Estimates from a network trained on simulations for known or invented materials (not first-principles results):

| formula | space group | case | method | remark | result |
|---|---|---|---|---|---|
| MgTl$_{2}$Se$_{4}$ homobilayer | - | - | ML-r2SCAN+rVV10 | this method failed a lab check | work of separation 0.275 J/m² |
| amorphous Hf0.6Ga0.4O1.8 on monolayer MoTe2 | - | - | ML-r2SCAN with hybrid band edges | a learned potential made the glass; this method failed a lab check | CBM of the insulator relative to the semiconductor 1.17 eV |
| NbO$_{5}$Y$_{2}$ | Pnma | O vacancy | ML-DD-RSH-CAM | further charges may be stable | ε(+/0) − E$_{v}$ 1.40 eV |
| a-As$_{29}$Se$_{71}$ | - | - | ML-r2SCAN+D3 | a learned potential made the glass | estimated E$_{g}$ excluding tail states 1.63 eV |